Estimates from a network trained on simulations for materials that may not exist (not first-principles results)

## La₂Pr₃Al₄Rh₆ (space group P6₃/mmc, No. 194), (0001) slab
ML-r2SCAN results
E_ads(H) from r2SCAN: -0.74 eV

## Lu₁₂Hf₃IrSe₈ (space group Immm, No. 71), (100) slab
ML-r2SCAN results
work function: 3.22 eV